Estimates for ideal, clean interfaces

CuAl (001) on Ti₃InN (110) was studied in estimated r2SCAN+rVV10, where its work of separation per unit area equals 3.79 J/m^2. Pmmn RuB2(100) on R-3c Al2O3(0001) was studied in estimated r2SCAN+rVV10 (remark: this method failed a lab check: work of separation), where its work of separation per unit area equals 1.4 J/m^2. P63/mcm Sc5Si3(0001) on I4/mcm CuAl2(101) was studied in estimated r2SCAN+rVV10, where its work of separation per unit area equals 2.89 J/m^2. Cu₃Al (021) on AgGaS₂ (110) was studied in estimated r2SCAN+rVV10 (remark: this method failed a lab check: work of separation), where its work of separation per unit area equals 1.52 J/m^2. P-6m2 MoP(10-10) on P42/mnm MgF2(100) was studied in estimated r2SCAN+rVV10 (remark: this method failed a lab check: work of separation), where its work of separation per unit area equals 0.27 J/m^2. Within estimated r2SCAN+rVV10, Sb(0001) on CaWO4(112) (scheelite structure) (remark: this method failed a lab check: a work of adhesion's change between two substrates) is found to have an interface separation energy of 0.33 J/m^2. Pr₂O₂Te (101) on Sr₂NI (0001) was studied in estimated r2SCAN+rVV10, where its work of separation per unit area equals 0.26 J/m^2. Within estimated r2SCAN+rVV10, a film of Sn (100) on rutile-type SiO₂ (100) (remark: this method failed a lab check: a work of adhesion's change between two substrates) is found to have an interface separation energy of 0.35 J/m^2. Within estimated r2SCAN+rVV10, Pd(111) on LiCl(001) (rock salt structure) (remark: this method failed a lab check: a work of adhesion's change between two substrates) is found to have an interface separation energy of 0.58 J/m^2. Within estimated r2SCAN+rVV10, Pd₂Ge (101̄0) on BaNb₇O₉ (001) is found to have a work of separation per unit area of 1.4 J/m^2. TiSi₂ (010) [Cmcm] on TaGe₂ (0001) was studied in estimated r2SCAN+rVV10, where its work of separation per unit area equals 3.48 J/m^2. Nb₃Si₂ (110) on W₂C (101) was studied in estimated r2SCAN+rVV10, where its work of separation per unit area equals 4.61 J/m^2. MoSi₂ (001) on K₂MgH₄ (001) was studied in estimated r2SCAN+rVV10 (remark: this method failed a lab check: work of separation), where its work of separation per unit area equals 0.63 J/m^2. Cd (101̄0) on AgAlS₂ (101) was studied in estimated r2SCAN+rVV10 (remark: this method failed a lab check: work of separation), where its work of separation per unit area equals 0.91 J/m^2. Within estimated r2SCAN+rVV10, TiSi₂ (010) [Cmcm] on RbHoS₂ (101̄4) (remark: this method failed a lab check: work of separation) is found to have a work of separation per unit area of 1.16 J/m^2. YCu₅ (112̄1) on Sb₂TeSe₂ (0001) was studied in estimated r2SCAN+rVV10 (remark: this method failed a lab check: work of separation), where its work of separation per unit area equals 1.49 J/m^2.